compound & method & remark & work of separation W_sep [J/m^2] \\
\hline
Rh (001) bonded to S-terminated Ti2SC (0001) & ML-r2SCAN+rVV10 & this method failed a lab check & 2.86 \\
Ba(110) on LiGaO2(100) (β-NaFeO2 structure) & ML-r2SCAN+rVV10 & this method failed a lab check & 1.98 \\